Machine-learning estimates (not first-principles results)

ML-r2SCAN+rVV10 with HSE06 band edges run on Mo(110)/YOF(0001) finished: electron barrier = 2.55 eV
ML-r2SCAN+rVV10 with HSE06 band edges run on In(101)/CaMoO4(112) finished: electron barrier = 0.54 eV
ML-r2SCAN+rVV10 with HSE06 band edges run on Bi(0001)/Sn-terminated SrSnO3(010) finished: electron barrier = 1.00 eV
ML-r2SCAN+rVV10 with HSE06 band edges run on Cu(001)/AlF3(01−12) finished: electron barrier = 1.95 eV
ML-r2SCAN+rVV10 with HSE06 band edges run on Hf(0001)/MgO(110) finished: electron barrier = 2.21 eV
ML-r2SCAN+rVV10 with HSE06 band edges run on Ag(111)/MgCO3(10−14) finished: electron barrier = 2.68 eV
ML-r2SCAN+rVV10 with HSE06 band edges run on RuAl(110)/SrMoO4(112) finished: electron barrier = 0.99 eV
ML-r2SCAN+rVV10 with HSE06 band edges run on Re(0001)/Ta2O5(111) finished: electron barrier = 1.10 eV
ML-r2SCAN+rVV10 with HSE06 band edges run on Ga(010)/SrHfO3(001) finished: electron barrier = 1.79 eV
ML-r2SCAN+rVV10 with HSE06 band edges run on Tl(0001)/TiO2-terminated SrTiO3(001) finished: electron barrier = 0.17 eV
ML-r2SCAN+rVV10 with HSE06 band edges run on Ta(110) on GeO2(101) (rutile structure) finished: electron barrier = 0.37 eV
ML-r2SCAN+rVV10 with HSE06 band edges run on TiN(001)/PbWO4(001) finished: electron barrier = 0.64 eV
ML-r2SCAN+rVV10 with HSE06 band edges run on Tl(0001)/Y2SiO5(−111) finished: electron barrier = 2.73 eV
ML-r2SCAN+rVV10 with HSE06 band edges run on In(101)/SrO(110) finished: electron barrier = 1.22 eV
ML-r2SCAN+rVV10 with HSE06 band edges run on TiAl(101) on HfO2(101) (tetragonal zirconia structure) finished: electron barrier = 1.84 eV
ML-r2SCAN+rVV10 with HSE06 band edges run on Be(0001) on YF3(010) (β-YF3 structure) finished: electron barrier = 4.01 eV